an ML model of a dielectric-dependent hybrid + SOC predicts that the BiGaO3/NaSbO3 interface grown on Ba0.5Ca0.5GeO3(001) (remark: this method failed a lab check) has a hole barrier from the first layer into the second of 1.91 eV.
ML-r²SCAN on a learned potential's paths gives C interstitial migration in CMo2 (Pbcn, No. 60) (path: the easiest) a migration barrier of 1.60 eV.